Surrogate-model predictions

With ML-estimated r²SCAN+rVV10, we obtain for MgGeAs2(001) covered by ZnGa2O4(100) a work of separation of 2.32 J/m².

With ML-estimated r²SCAN+rVV10, we obtain for PtCoO2(01-12) covered by LaMg3(110) a work of separation of 3.11 J/m².

With ML-estimated r²SCAN+rVV10, we obtain for Cmcm Zr3AlN(001) on P6/mmm BaAg5(0001) a work of separation of 2.24 J/m².

With ML-estimated r²SCAN+rVV10, we obtain for β-W(110) covered by ZrGe(001) a work of separation of 4.09 J/m².

Calculations on AgScSe2(10-12) covered by monoclinic MoO2(10-1) with ML-estimated r²SCAN+rVV10 (remark: this method failed a lab check: work of separation) yield a work of separation of 1.03 J/m².

With ML-estimated r²SCAN+rVV10, we obtain for Ag(111) in contact with rock salt-type SrO(110) (remark: this method failed a lab check: a work of adhesion's change between two substrates) a work of separation of 1.02 J/m².

Calculations on MgCl2(0001) covered by Er(0001) with ML-estimated r²SCAN+rVV10 (remark: this method failed a lab check: work of separation) yield a work of separation of 0.42 J/m².

Calculations on YPt3(100) covered by HfB2(10-11) with ML-estimated r²SCAN+rVV10 yield a work of separation of 4.7 J/m².

With ML-estimated r²SCAN+rVV10, we obtain for Bi(01-12) covered by WTe2(001) a work of separation of 0.28 J/m².

With ML-estimated r²SCAN+rVV10, we obtain for Re(0001) on B-ended AlB2(0001) (aluminium diboride structure) (remark: this method has passed no lab check, and failed one on pairs that react) a work of separation of 4.33 J/m².

With ML-estimated r²SCAN+rVV10, we obtain for P6/mmm YCo5(10-10) on Im-3m Ta(110) a work of separation of 4.97 J/m².

Calculations on Tc(10-10) covered by PtIn2(111) with ML-estimated r²SCAN+rVV10 yield a work of separation of 2.76 J/m².